# Properties predicted by machine learning for materials that may not exist (not simulated directly)

ML-r2SCAN+U+rVV10 run on MgMo6O5F19 in No. 1 finished: maximum sphere-projected spin moment = 1.00 Bohr magnetons
ML-r2SCAN run on K5Mn6Tc9As10 in P6/mmm finished: Fermi-level spin polarization magnitude = 1.2 %